Q: What does an ML model of the study of adsorption in HSE06 (starting from r2SCAN+rVV10's structures) give for the (061) surface of Co3Bi2B2 in Cmmm?
A: The E_ads of CO (HSE06) is -1.4 eV.

Task: estimate the ML model of the study of adsorption in HSE06+D4 (starting from r2SCAN's structures) result for the (11-22) surface of Al2(TeO3)3 in P3112.
Answer: E_ads of OH (HSE06+D4) 1.4 eV

Q: What does ML-RPBE give for the (1 0 1) surface plane of DyGePt in Pnma, orthorhombic?
A: The energy of hydrogen adsorption with the revised Perdew–Burke–Ernzerhof (RPBE) functional is -0.3 eV.

Q: What does ML-RPBE give for the (1 1 1) surface plane of Co3Ru in Pm-3m, cubic?
A: The RPBE adsorption energy of OH is -0.1 eV.

Q: What does ML-r2SCAN give for the (112) surface of Ni3Se in Cmcm?
A: The DFT-r2SCAN adsorption energy of atomic sulfur is -1.5 eV.

Task: estimate the ML-r2SCAN result for the (10-17) surface plane of BaSe8V4 in R-3m, rhombohedral.
Answer: r²SCAN adsorption energy of CH3 0.7 eV

Task: estimate the ML-r2SCAN result for the (2 0 -1) surface plane of CrIr2Rh3 in P21/m, monoclinic.
Answer: DFT-r2SCAN adsorption energy of atomic hydrogen -0.7 eV

Task: estimate the ML-r2SCAN result for the (02-23) surface plane of As3LiNaS12Zr3 in P3m1, trigonal.
Answer: DFT-r2SCAN adsorption energy of atomic hydrogen -0.5 eV

Q: What does ML-RPBE give for the (0 0 1) surface plane of B4MoTa4 in I4/m, tetragonal?
A: The energy of hydrogen adsorption with the revised Perdew–Burke–Ernzerhof (RPBE) functional is -0.8 eV.

Task: estimate the ML model of the study of adsorption in HSE06+D4 (starting from r2SCAN's structures) result for the (1 0 0) surface plane of Ga8Mn4Pd in I4/mmm, tetragonal.
Answer: S* adsorption energy ΔE_ads (hybrid DFT, HSE06+D4) -1.5 eV

Q: What does ML-r2SCAN give for the (0 1 0) surface plane of CoPd4Pt in Cmcm, orthorhombic?
A: The r²SCAN adsorption energy of NH3 is -0.9 eV.

Task: estimate the ML model of the study of adsorption in HSE06+D4 (starting from r2SCAN's structures) result for the (001) surface of Ba3Ag4In4 in C2/m.
Answer: H* adsorption energy ΔE_ads (hybrid DFT, HSE06+D4) -0.3 eV